Machine-learning estimates for possibly hypothetical materials (not simulated directly):

CaTi₂SnO₆ (Pmc2₁) by ML-r2SCAN+SOC -> conduction-band spin splitting Δc 0 meV
CsY₂CuTeSe₃ (Cmcm) by ML-r2SCAN+SOC -> conduction-band spin splitting Δc 0 meV
B₃H₆C₅NO₂ (P1) by ML-r2SCAN+SOC -> conduction-band spin splitting Δc 0 meV
CH₄AgBrN₂S (Pbca) by ML-r2SCAN+SOC -> conduction-band spin splitting Δc 0 meV
AgGe₂PSe₆ (C2/c) by ML-r2SCAN+SOC -> conduction-band spin splitting Δc 0 meV
CaAlIO₆ (P3̄1c) by ML-r2SCAN+SOC -> conduction-band spin splitting Δc 0 meV
K₃SnP₄ (Pnma) by ML-r2SCAN+SOC -> conduction-band spin splitting Δc 0 meV
Ba3UN4 (P2/c) by ML-r2SCAN+SOC -> conduction-band spin splitting Δc 0 meV
Cs₂PtCl₃F (Amm2) by ML-r2SCAN+SOC -> conduction-band spin splitting Δc 0 meV
K₂SrGeO₄ (I4̄) by ML-r2SCAN+SOC -> conduction-band spin splitting Δc 0 meV
SrTlAlF₆ (P312) by ML-r2SCAN+SOC -> conduction-band spin splitting Δc 9 meV
GaSi3P2N7 (Cmcm) by ML-r2SCAN+SOC -> conduction-band spin splitting Δc 0 meV
C15Br18Cl2O3 (P-1) by ML-r2SCAN+SOC -> conduction-band spin splitting Δc 0 meV
Ag₄As₂O₇ (P6₃/mmc) by ML-r2SCAN+SOC -> conduction-band spin splitting Δc 0 meV
Rb₂U₃O₈(IO₃)₄ (P1̄) by ML-r2SCAN+SOC -> conduction-band spin splitting Δc 0 meV
Zn(H2SO4)2(HSO4)2 (P21/c) by ML-r2SCAN+SOC -> conduction-band spin splitting Δc 0 meV